These calculated values have been blurred a little, so none is exact.

The predicted VBM of Ag<sub>2</sub>O relative to TiO<sub>2</sub> for a film of Ag<sub>2</sub>O (100) on TiO<sub>2</sub> (100) (P4<sub>2</sub>/mnm), using approximate r2SCAN+rVV10 with HSE06 band edges, is about 1.08 eV.
Within the approximate DFT-HSE06 approximation, the interfacial segregation energy relative to bulk AlAs for Sc in place of Al or Ga at the interface of AlAs on GaAs(001) (1.56×10¹⁴ per cm²) takes the value about -0.05 eV.
When I-42d SiO2(100) on Fd-3m MgSc2S4(100) is treated with approximate r2SCAN+rVV10 with HSE06 band edges, the CBM of SiO<sub>2</sub> relative to MgSc<sub>2</sub>S<sub>4</sub> is about 1.64 eV.
Property: interfacial segregation energy relative to bulk Si<sub>0.5</sub>Ge<sub>0.5</sub>; system: the Si<sub>0.5</sub>Ge<sub>0.5</sub>/Ge(001) heterojunction with an interfacial Ge or Si atom replaced by Te (2D concentration of 0.78×10¹⁴ atoms per cm²) (remark: the alloy is an ordered stand-in); approximate DFT-r2SCAN value: about 0.10 eV.
Approximate r2SCAN with HSE06 band edges | a Ho contact on Ga<sub>2</sub>AsP (001) (remark: this method failed a lab check: a barrier's change between two contacts on one III–V crystal; this method failed a lab check: a barrier's change between two nitrides or other such compounds on Si or Ge; 4f levels left out) | p-type barrier height | about 1.5 eV
For the (N<sub>i</sub>–C<sub>Si</sub>) defect complex in 4H-SiC (remark: C_Si–N_i(0) can rearrange into a lower defect; C_Si–N_i can rearrange into a lower defect; N_i can rearrange into a lower defect), we find the approximate DFT-HSE06 E<sub>b</sub> (neutral defects, energy cost of separating the pair) to be about 2.5 eV.
As for the (H<sub>i</sub>–Hf<sub>In</sub>) defect complex in bixbyite In<sub>2</sub>O<sub>3</sub>, the E<sub>b</sub> (neutral defects, energy cost of separating the pair) with approximate DFT-HSE06 comes out at about -0.2 eV.
If approximate DFT-HSE06 is used for Cu on Zn's site next to a vacancy of O in wurtzite ZnO (P63mc), the resulting metastable (+1/0) donor level below the conduction band is about 0.45 eV.
In the case of the copper Σ11(332) boundary hosting phosphorus in interstitial void no. 1, the segregation energy per defect from approximate LDA (Quantum ESPRESSO, on a learned potential's structure) is -0.3 eV.
Our approximate DFT-r2SCAN estimate of the energy barrier for three-dimensional migration for C migration by the vacancy mechanism in ZrSiO4 (I41/amd, zircon-type, on O's site, paired with a vacancy of O, charge -2) is about 3.56 eV.
